* rhombohedral nickel zirconium tungsten nitride NiZrWN4 in R3, V(N), at the chemical potential limit most favorable to the defect: ML-r2SCAN with HSE06 band edges (remark: further charges may be stable) formation energy for EF in the middle of the band gap 1.58 eV
* monoclinic Bi3 Ho1 Na6 O9 in P21/c, V(O), at the chemical potential limit most favorable to the defect: ML-r2SCAN with HSE06 band edges (remark: further charges may be stable) formation energy for EF in the middle of the band gap 1.20 eV
* Mg2HgTe3 in P61, Mg vacancy, in the growth that favours it most: ML-r2SCAN with HSE06 band edges (remark: further charges may be stable) formation energy for EF in the middle of the band gap 1.27 eV
* LiBaLuS3 in C2/m, N on S's site: an ML model of the study of a defect (r2SCAN, against HSE06's band edges, with one trapped carrier's self-interaction removed) (remark: further charges may be stable) ΔHf of the defect at EF = E_VBM + Eg/2 in its most favorable growth limit 1.90 eV
* orthorhombic Ba2 O4 Si1 in Pnma, F(O), at the chemical potential limit most favorable to the defect: ML-r2SCAN with HSE06 band edges (remark: further charges may be stable) formation energy for EF in the middle of the band gap 0.30 eV
* monoclinic As1 Ga3 Se2 Si1 Te1 in P21/c, V(Te), at the chemical potential limit most favorable to the defect: ML-r2SCAN+rVV10 with HSE06 band edges (remark: further charges may be stable) formation energy for EF in the middle of the band gap 1.68 eV
* cubic As3 Ga4 P1 in P-43m, As(Ga), at the chemical potential limit most favorable to the defect: ML-r2SCAN+rVV10 with HSE06 band edges (remark: further charges may be stable) formation energy for EF in the middle of the band gap 1.76 eV
* monoclinic hafnium oxide HfO2 in P21/c, H(i): an ML model of the study of a defect (r2SCAN, against HSE06's band edges) (remark: further charges may be stable) ΔHf of the defect at EF = E_VBM + Eg/2 in its most favorable growth limit 1.08 eV